Machine-learning estimates, not calculations

alpha-Al2O3 in R-3c, Te on O's site next to interstitial N / ML-HSE06 (remark: shallow levels aren't counted) / double donor level (1+/2+) above E$_{v}$ 2.04 eV
zinc blende SeZn in F-43m, no. 216, platinum interstitial migration, 1+ charge state / ML-predicted r2SCAN / migration barrier 0.38 eV
C in Fd-3m, no. 227, defect pair of an interstitial copper atom and an interstitial sodium atom / ML-predicted HSE06 / E$_{bind}$ (Cu$_{i}^{•}$ + Na$_{i}^{•}$ → (Cu$_{i}$–Na$_{i}$)$^{••}$, positive means attraction) -0.7 eV
rock salt NZr in Fm-3m, no. 225, vacancy-mediated gallium diffusion on the zirconium sublattice / ML-predicted r2SCAN / migration barrier 3.53 eV
cubic Sc2O3 in Ia-3, Ta on Sc's site next to a vacancy of O / ML-HSE06 (remark: shallow levels aren't counted) / acceptor level (1-/0) below E$_{c}$ 0.51 eV
monoclinic HfO$_{2}$ in P2$_{1}$/c, no. 14, defect pair of a silver-on-hafnium substitution and an interstitial cobalt atom / surrogate HSE06 / E$_{bind}$ (neutral pair from neutral constituents, positive means attraction) 6.72 eV
GaInO$_{4}$Zn in P2/m, no. 10, defect pair of a tantalum-on-indium substitution and a titanium-on-gallium substitution, chemically ordered alloy / estimated HSE06 / E$_{bind}$ (Ta$_{In}^{••}$ + Ti$_{Ga}^{•}$ → (Ta$_{In}$–Ti$_{Ga}$)$^{•••}$, positive means attraction) -0.4 eV
4H-CSi in P6$_{3}$mc, no. 186, hafnium interstitial migration, 2+ charge state / ML-estimated HSE06 / migration barrier 2.45 eV
zinc blende SZn in F-43m, no. 216, defect pair of a phosphorus-on-sulfur substitution and an antimony-on-zinc substitution / ML-HSE06 (remark: shallow levels aren't counted) / donor level (0/1+) above E$_{v}$ 0.27 eV
BN in F-43m, no. 216, defect pair of an indium-on-boron substitution and an interstitial cobalt atom / ML-HSE06 / E$_{bind}$ (In$_{B}^{×}$ + Co$_{i}^{••}$ → (In$_{B}$–Co$_{i}$)$^{••}$, positive means attraction) 0.19 eV
alpha-quartz GeO$_{2}$, defect pair of a carbon-on-oxygen substitution and an yttrium-on-germanium substitution / estimated HSE06 (remark: shallow levels aren't counted) / acceptor level (1-/0) below E$_{c}$ 1.39 eV
beta-Si3N4 in P63/m, C on N's site next to Fe on Si's site / ML-predicted HSE06 (remark: shallow levels aren't counted) / triple acceptor level (3-/2-) above E$_{v}$ 4.71 eV
zinc-blende InP in F-43m, B on In's site next to C on P's site / ML-predicted HSE06 / E$_{bind}$ (B$_{In}^{×}$ + C$_{P}$′ + 3 h⁺ → (B$_{In}$–C$_{P}$)$^{••}$, positive means attraction) -0.1 eV
CoSi2 in Fm-3m, H migration by the vacancy mechanism, fluorite-type, on Si's site, paired with a vacancy of Si / ML-predicted r2SCAN / migration barrier 1.15 eV
monoclinic ZrO2 in P21/c, S on O's site next to a vacancy of Zr / ML-estimated HSE06 / E$_{bind}$ (S$_{O}^{••••}$ + V$_{Zr}^{×}$ → (S$_{O}$–V$_{Zr}$)$^{••••}$, positive means attraction) 7.23 eV
TiO2 in P42/mnm, Zn migration by the vacancy mechanism, rutile, on Ti's site, paired with a vacancy of Ti, charge -6 / ML-estimated HSE06 / migration barrier 1.59 eV
wurtzite AlN, defect pair of a silver-on-aluminum substitution and a magnesium-on-aluminum substitution / ML-HSE06 / E$_{bind}$ (Ag$_{Al}^{•}$ + Mg$_{Al}^{×}$ → (Ag$_{Al}$–Mg$_{Al}$)$^{•}$, positive means attraction) 0.25 eV
β-Ga2O3 in C2/m, Mo on Ga's site next to a vacancy of Ga / surrogate HSE06 / E$_{bind}$ (Mo$_{Ga}^{••}$ + V$_{Ga}^{×}$ → (Mo$_{Ga}$–V$_{Ga}$)$^{••}$, positive means attraction) 1.69 eV
cubic In$_{2}$O$_{3}$, defect pair of a calcium-on-indium substitution and interstitial oxygen / ML-HSE06 / E$_{bind}$ (E$_{F}$ at midgap, positive means attraction) 0.82 eV
zinc blende GaP, defect pair of a silicon-on-gallium substitution and an interstitial nickel atom / surrogate HSE06 (remark: shallow levels aren't counted) / double donor level (1+/2+) above E$_{v}$ 0.04 eV
wurtzite GaN in P6$_{3}$mc, no. 186, defect pair of an yttrium-on-gallium substitution and an interstitial carbon atom / estimated HSE06 / E$_{bind}$ (Y$_{Ga}^{×}$ + C$_{i}$′ → (Y$_{Ga}$–C$_{i}$)′, positive means attraction) 0.53 eV
B4 OZn, defect pair of an indium-on-zinc substitution and an antimony-on-zinc substitution / surrogate HSE06 / E$_{bind}$ (In$_{Zn}^{•}$ + Sb$_{Zn}^{••}$ → (In$_{Zn}$–Sb$_{Zn}$)$^{•••}$, positive means attraction) -0.89 eV
A-La$_{2}$O$_{3}$, defect pair of an interstitial nickel atom and interstitial oxygen / ML-estimated HSE06 / E$_{bind}$ (neutral pair from neutral constituents, positive means attraction) 1.73 eV
cuprite Cu$_{2}$O, defect pair of a silicon-on-copper substitution and a titanium-on-copper substitution / surrogate HSE06 / E$_{bind}$ (Si$_{Cu}^{×}$ + Ti$_{Cu}^{•}$ → (Si$_{Cu}$–Ti$_{Cu}$)$^{•}$, positive means attraction) 0.19 eV